Properties predicted by machine learning

IrTe$_2$/1L HfSe$_2$ by ML-r²SCAN+rVV10 with HSE06 band edges (remark: this method failed a lab check) → electron injection barrier 0.30 eV
monolayer PtTe2 on Td-MoTe2 by ML-r²SCAN+rVV10 with HSE06 band edges (remark: this method failed a lab check) → electron injection barrier 0.85 eV